Estimates, from a fitted model

For each compound: ML-estimated Vickers hardness [HV]; ML-estimated thermal conductivity [W m⁻¹ K⁻¹]; ML-estimated melting point [K]
Al3Ti5Zn is 549, 19, 1646
CoRh3 is 160, 90, 1823
Ta0.67CW0.33 is 1700, 29, 3352
Ta0.24Ti0.76B2 (P6/mmm, No. 191) is 2600, 90, 3399
Ag3Se2 is 46, 0.38, 963
Ge3Ni2PrTiYb is 536, 7.2, 1578
Zr0.4Hf0.6C (Fm-3m, No. 225) is 2600, 34, 3791
Mo0.948Al0.954Si0.8784P0.2196 is 900, 7.9, 1836
ScN2 is 1700, 23, 1901
PtCoNiRh is 180, 70, 1627
Sr1.98Ba0.02NiTeO6 (I4/m, No. 87) is 746, 2.6, 1893
BaEuGe is 170, 1.0, 1381
Pd0.92W0.08 is 210, 29, 1612
As4SiSr4 is 370, 1.3, 1637
O12Sm (Fm-3m, No. 225) is 210, 1.3, 502
GaLa is 280, 6.2, 1420
B6Sc is 2700, 51, 2430
Al4CoFeScNi is 741, 14, 1455
Zr0.56Ta0.44B2 is 2100, 100, 3397
Ti0.9Ta0.1 (P6/mmm, No. 191) is 390, 12, 1777
Pd7V is 210, 26, 1519
GePdTm is 511, 14, 1830
Al4C4Ge is 1000, 11, 1840
Ti0.45V0.55C is 3400, 29, 2925